These calculated values have been blurred a little, so none is exact.

The approximate r2SCAN prediction for the Gibbs free energy of grain boundary segregation of titanium containing dissolved palladium at 600 kelvin is -0.34 eV.
Here the conduction-band offset (MoS2 minus ZrS3) for MoS2 on ZrS3 is given by approximate r2SCAN+rVV10 with HSE06 band edges as 0.69 eV.
Our approximate r2SCAN+rVV10 with HSE06 band edges estimate of the electron injection barrier for a D022 NbGa3 (112) contact to rhombohedral GeSb2Te4 (0001) (remark: this method failed a lab check: a barrier's change between two metals on one substrate) is 0.22 eV.
Next is the selenium interstitial at site 1 (4 Ti, 2 Ge and 1 Si neighbours) in an amorphous Ti0.62(Si,Ge)0.38 contact layer on Si0.5Ge0.5 (sample 4), where approximate HSE06 + SOC puts the change in electron Schottky barrier height at 0.2 eV.
Our approximate r2SCAN estimate of the complex binding energy (Hf_Al× + Zn_Al′ ⇌ (Hf_Al–Zn_Al)′, > 0 is attractive) for the Hf-Zn pair (Hf_Al–Zn_Al) in AlN (aluminum nitride) is 0.32 eV.
Checked the approximate HSE06 complex binding energy (neutral pair from neutral constituents, > 0 is attractive) for the Al-Ga pair (Al_Ge–Ga_Ge) in rutile GeO2 (P4_2/mnm) and got -0.04 eV.
The short answer is that the approximate HSE06 + SOC change in electron Schottky barrier height for the Sb dopant occupying void site 2, surrounded by 4 Zr and 5 Si atoms, in the film of amorphous-Zr0.50Si0.50-on-Si contact sample 2 is about 0.1 eV.
The short answer is that the approximate r2SCAN E(impurity at interface) − E(impurity in bulk Si) for Sn in place of Ge or Si at the interface of Si0.5Ge0.5 on Si(001) (0.84×10¹⁴ per cm²) (remark: the alloy is an ordered stand-in) is 0.01 eV.
The migration barrier in all three dimensions obtained with approximate r2SCAN for Ta interstitial migration in tetragonal SrTiO3 (q=+5) is about 2.6 eV.
In approximate r2SCAN, the migration barrier in all three dimensions associated with the Pd–vacancy pair moving on the Mo sublattice in Mo is 1.77 eV.
For Al migration by the vacancy mechanism in BN (F-43m, zinc-blende, on B's site, paired with a vacancy of B, charge -3), we find the approximate HSE06 migration barrier in all three dimensions to be about 3.35 eV.
With approximate r2SCAN, the change in ΔEv and ΔEc (Si0.75Ge0.25 − Si) for N replacing Ge or Si at the interface between Si0.75Ge0.25 and the Si(001) substrate (1.69×10¹⁴ atoms/cm²) (remark: another sort of site lies lower; the alloy is an ordered stand-in; a nearly equal site gives another shift) is 0.05 eV.
Applied to H as an interstitial at the interface of AlN on GaN(0001) (2.85×10¹⁴ per cm²), approximate r2SCAN gives the interface segregation energy with respect to a bulk-like site in GaN as 0.02 eV.
We consider P interstitial migration in hexagonal La2O3 (q=+5) (remark: The lowest form's or the saddle's largest moves, in the smaller cell and then in HSE06, add up to over 0.8 Å, so HSE06's value is less sure), for which the approximate HSE06 2D migration barrier in the (0 0 1) plane is about 2.51 eV.
The lowest total energy found for defects 3.23 Å apart minus that of the nearest pair in the +3 charge state for F on N's site next to Si on Ga's site in wurtzite GaN (P63mc), according to approximate r2SCAN, is about -0.57 eV.
The approximate HSE06 + SOC data give the bulk-to-site segregation energy for the Ga-on-Ge defect in atomic layer 3 (site 5, next to 2 Ge and 2 Si atoms) of the Si0.5Ge0.5/amorphous Ti0.50(Si,Ge)0.50 junction, wide sample 7 as -0.47 eV.
